Estimates from a network trained on simulations for possibly hypothetical materials (not calculations)

ML-r2SCAN+rVV10 gives the tetragonal YSi2(001)/α-Mg3Sb2(0001) interface (remark: this method failed a lab check) a W_sep of 0.94 J m-2. ML-r2SCAN+rVV10 predicts that the orthorhombic BaZnF4(010)/tetragonal InGaAs2(001) [zincblende (100)] interface (remark: this method failed a lab check) has a W_sep of 0.46 J m-2. ML-r2SCAN+rVV10 predicts that the tetragonal MgF2(110)/orthorhombic CaNb2O4(010) interface (remark: this method failed a lab check) has a W_sep of 0.75 J m-2. ML-r2SCAN+rVV10 predicts that the hexagonal NiAs(10-10)/cubic ZrO2(111) interface, fit 2 (remark: this method failed a lab check) has a W_sep of 0.45 J m-2. ML-r2SCAN+rVV10 gives the α2-Ti3Al(0001)/cubic NaF(100) interface (remark: this method failed a lab check) a W_sep of 0.60 J m-2. ML-r2SCAN+rVV10 predicts that the cubic ScN(100)/orthorhombic La2TiO5(001) interface (remark: this method failed a lab check) has a W_sep of 1.28 J m-2. ML-r2SCAN+rVV10 predicts that the orthorhombic BaAu2P4(001)/cubic SrF2(110) interface, fit 4 (remark: this method failed a lab check) has a W_sep of 0.42 J m-2. ML-r2SCAN+rVV10 gives the skutterudite IrAs3(100)/tetragonal Nb4O5(100) interface (remark: this method failed a lab check) a W_sep of 2.74 J m-2. ML-r2SCAN+rVV10 predicts that the trigonal SiTe2(0001)/1T-PdTe2(0001) interface (remark: this method failed a lab check) has a W_sep of 0.40 J m-2. ML-r2SCAN+rVV10 predicts that the fcc Au(100)/tetragonal SrO2(001) interface (remark: this method failed a lab check) has a W_sep of 0.64 J m-2. ML-r2SCAN+rVV10 predicts that C2/m Ca3V2O8(100) on P63/mmc MoSe2(0001) (remark: this method failed a lab check) has a W_sep of 0.33 J m-2. ML-r2SCAN+rVV10 gives the hexagonal SrPd5(0001)/pyrochlore La2Zr2O7(110) interface (remark: this method failed a lab check) a W_sep of 0.99 J m-2. ML-r2SCAN+rVV10 gives the orthorhombic Cu3Sn(021)/cubic FeSi(100) interface (remark: this method failed a lab check) a W_sep of 2.79 J m-2. ML-r2SCAN+rVV10 predicts that the WC-type MoP(0001)/rhombohedral Te4O9(0001) interface (remark: this method failed a lab check) has a W_sep of 2.71 J m-2. ML-r2SCAN+rVV10 predicts that the cubic CsF(110)/cubic Rb2Te(110) interface (remark: this method failed a lab check) has a W_sep of 0.35 J m-2. ML-r2SCAN+rVV10 gives the rhombohedral CdCl2(0001)/cubic Rb3AuO(110) interface (remark: this method failed a lab check) a W_sep of 0.29 J m-2. ML-r2SCAN+rVV10 predicts that the body-centered tetragonal In(110)/tetragonal BaZrN2(001) interface (remark: this method failed a lab check) has a W_sep of 0.97 J m-2. ML-r2SCAN+rVV10 gives the tetragonal MnO2(110)/double perovskite Ca3WO6(001) interface, fit 3 (remark: this method failed a lab check) a W_sep of 1.69 J m-2. ML-r2SCAN+rVV10 predicts that the rock-salt LiI(111)/cubic Y2O3(110) interface (remark: this method failed a lab check) has a W_sep of 0.89 J m-2. ML-r2SCAN+rVV10 predicts that the fluorite-type NiSi2(111)/GaSe(0001) (P63/mmc) interface (remark: this method failed a lab check) has a W_sep of 0.32 J m-2. ML-r2SCAN+rVV10 predicts that the hexagonal Sr3GaN3(0001)/zircon-type HfSiO4(110) interface (remark: this method failed a lab check) has a W_sep of 1.18 J m-2. ML-r2SCAN+rVV10 gives the cubic YMg(111)/rhombohedral AlF3(0001) interface (remark: this method failed a lab check) a W_sep of 1.74 J m-2. ML-r2SCAN+rVV10 gives the cubic FeCo(110)/rhombohedral YOF(0001) interface (remark: this method failed a lab check) a W_sep of 0.51 J m-2. ML-r2SCAN+rVV10 predicts that the hexagonal Hf(10-11)/fcc Cu(110) interface, fit 3 (remark: this method failed a lab check) has a W_sep of 3.85 J m-2.